A fitted model's guesses for materials that may not exist (not calculations):

| crystal | method | remark | barrier height ΦBn [eV] |
|---|---|---|---|
| fcc Co(110)/orthorhombic Ag2O3(010) | ML-r2SCAN+rVV10 with HSE06 band edges | this method failed a lab check | 0.3 |